Neural-network predictions for known or invented materials (not first-principles results).

[ML-r2SCAN+rVV10] Te0.78B0.22OxNy glass (N/(N+O) = 0.74) (remark: a learned potential made the glass): Young's modulus = 41.7 GPa
[ML-r2SCAN+rVV10] B0.55Zr0.23Ca0.22OxNy glass (N/(N+O) = 0.44) (remark: a learned potential made the glass): Young's modulus = 85 GPa
[ML-r2SCAN+rVV10] Ta0.89Y0.08Al0.03O2.39 glass (remark: a learned potential made the glass): Young's modulus = 92 GPa
[ML-r2SCAN] glassy B28Co4Fe68 (remark: a learned potential made the glass; the modulus is about 15% above a fully relaxed glass's): Young's modulus = 198 GPa
[ML-r2SCAN+rVV10] Si0.75W0.25O2.25 glass (remark: a learned potential made the glass): Young's modulus = 51.2 GPa
[ML-r2SCAN+rVV10] Ge24In20Sb11Se45 glass (remark: a learned potential made the glass): Young's modulus = 33.6 GPa
[ML-r2SCAN+rVV10] amorphous Ge9Se56Te35 (remark: a learned potential made the glass): Young's modulus = 15.9 GPa
[ML-r2SCAN+rVV10] amorphous Al59Ca21Si12W8 oxide (remark: a learned potential made the glass): Young's modulus = 95 GPa
[ML-r2SCAN] glassy Al79P15Si6 (remark: a learned potential made the glass; the modulus is about 15% above a fully relaxed glass's): Young's modulus = 87 GPa
[ML-r2SCAN+rVV10] Ga7Ge8Nb16Se69 glass (remark: a learned potential made the glass): Young's modulus = 22.5 GPa
[ML-r2SCAN] glassy Co68Ga24Zr8 (remark: a learned potential made the glass; the modulus is about 15% above a fully relaxed glass's): Young's modulus = 134 GPa
[ML-r2SCAN] glassy Mo61Si25Ta14 (remark: a learned potential made the glass; the modulus is about 15% above a fully relaxed glass's): Young's modulus = 198 GPa
[ML-r2SCAN+rVV10] Zr0.55Ge0.26Ga0.19O1.905 glass (remark: a learned potential made the glass): Young's modulus = 114 GPa
[ML-r2SCAN+rVV10] Sr0.86Ti0.14O1.14 glass (remark: a learned potential made the glass): Young's modulus = 55 GPa
[ML-r2SCAN+rVV10] Pb0.76B0.24O1.12 glass (remark: a learned potential made the glass): Young's modulus = 31.9 GPa
[ML-r2SCAN+rVV10] Ge3Sb12Se85 glass (remark: a learned potential made the glass): Young's modulus = 13.9 GPa